Machine-learning estimates, not calculations

crystal & case & method & binding energy ($\mathrm{Al_{Si}}^{-1}$ + $\mathrm{vanadium_{i}}^{+2}$ ⇌ ($\mathrm{Al_{Si}}$-$\mathrm{vanadium_{i}}$)$^{+1}$, positive = bound) [eV] \\
\hline
Si-I & complex of an interstitial vanadium atom and Al on a lattice site & surrogate DFT-HSE06 & 1.17 \\